Estimates, from a fitted model

For each compound: ML-estimated volume per atom [Å³]; ML-estimated Debye temperature θ_D [K]
Er2H2Se2S3O17 is 12.5, 328
Ag₂N₃Sn₃ is 17.0, 235
B₁₁H₈N₂ is 9.6, 448
Bi₆Sn₄Te₁₅Tl₄ is 33, 150
GeO₈Rb₆Se is 20, 231
La2Sc2H21N6O10 is 9.1, 395
NiSiSm is 18.8, 290
B₂Co₂Zr is 10.6, 609
Al2Pd2C10Br2O11 is 18.5, 243
NaSbSe₃ is 28, 159
CNa₃O₇SrV is 13.5, 379
AlClHo₂O₄ is 14.5, 398
Ag₂H₆LiN₃ is 10.1, 283
Bi0.8Si0.2 (space group R-3m) is 31, 118
Rb2TcBO2F5 (space group Cmcm) is 15.9, 238
H₆NO₅PTe₃Zn is 13.8, 245
CsK₂LuO₈P₂ is 15.5, 346
CsS₃SbZn is 28, 175
Cl₉N₂Re₂Y is 26, 157
Ge₃Nd₃S₂ is 23, 308
Fe₃K₂Na₄O₁₆V₄ (space group P2₁/c) is 13.4, 423
Hg₅MgS₄SiTe₄ is 27, 149
As₃CrO₁₂SnSr is 13.8, 384
BrMoS₄ is 24, 194
KMnP3O9 is 13.8, 412
FeF2.4Cl0.6 is 14.7, 329
As₂BNaO₁₁V is 13.2, 376
Ge₃Ir₂O₁₂Zn₃ is 11.1, 413
PbS₄SnTl₂ is 27, 149
Nb₂O₁₀STi is 13.8, 448
InMg₂SmTe₅ (space group Cmc2₁) is 31, 194
K₃NO₃S is 18.2, 282